Machine-learning estimates, not calculations

1. baddeleyite-type HfO2, substitutional scandium on the hafnium sublattice next to silicon at a hafnium site: estimated HSE06 (remark: shallow levels aren't counted) 0/-1 level relative to the VBM 0.98 eV
2. monoclinic ZrO2, Al on Zr's site next to Ta on Zr's site: ML-HSE06 (remark: shallow levels aren't counted) ε(0/-1) − E_V 4.82 eV